Surrogate-model predictions

formula	method	ideal work of separation (W_sep) [J/m²]
P42/nmc ZrO2 (001)/Cmc21 Y3GaO6 (110) junction	ML-predicted r2SCAN+rVV10	1.5
Pm-3m Sc3InN (111)/P21/m TaSe3 (10-1) junction	ML-predicted r2SCAN+rVV10	1.83